Estimated by a model fitted to DFT

[ML-estimated HSE06 hybrid DFT] orthorhombic hafnium dioxide in Pca21, Sc-N pair (Sc_Hf–N_O): pair binding energy for N_O⁵⁺ + Sc_Hf¹⁻ ⇌ (N_O–Sc_Hf)⁴⁺ (positive if bound) = 1.57 eV